Estimated by a model fitted to DFT

[ML-r2SCAN+rVV10] P6/mmm SrPd5(10-10) on F-43m SiC(100) (remark: this method failed a lab check: work of separation): separation work = 4.77 J m⁻²
[ML-r2SCAN+rVV10] Pnnm copper diselenide (010) on a Fddd silver sulfate (001) substrate (remark: this method failed a lab check: work of separation): separation work = 0.73 J m⁻²
[ML-r2SCAN+rVV10] Pnma calcium zirconate (010) on a Fm-3m terbium nitride (100) substrate: separation work = 1.66 J m⁻²
[ML-r2SCAN+rVV10] I-4 Ti3Ge (101) on a P2_1/c Mg3P2O8 (011) substrate (remark: this method failed a lab check: work of separation): separation work = 1.02 J m⁻²
[ML-r2SCAN+rVV10] Fm-3m platinum (100) on a P-3m1 tantalum hemicarbide (0001) substrate: separation work = 6.98 J m⁻²
[ML-r2SCAN+rVV10] P6/mmm iron monostannide (10-10) on a Fm-3m iridium (110) substrate: separation work = 3.64 J m⁻²
[ML-r2SCAN+rVV10] Pnma platinum silicide (100) on an I-42d zinc germanium arsenide (100) substrate (remark: this method failed a lab check: work of separation): separation work = 1.86 J m⁻²
[ML-r2SCAN+rVV10] Pnma strontium yttrium oxide (001) on a R3m germanium telluride (11-20) substrate: separation work = 0.8 J m⁻²
[ML-r2SCAN+rVV10] Pm-3m YPd3(111) on Pnnm PtGe2(010): separation work = 2.6 J m⁻²
[ML-r2SCAN+rVV10] Im-3m V(110) on P63/mmc Ti3Al(10-10): separation work = 4.5 J m⁻²
[ML-r2SCAN+rVV10] Pm-3m MgPd (111) on a P-6m2 gallium selenide (0001) substrate (remark: this method failed a lab check: work of separation): separation work = 0.86 J m⁻²
[ML-r2SCAN+rVV10] Pm-3n Nb3Te (110) on a Fm-3m palladium (111) substrate: separation work = 5.24 J m⁻²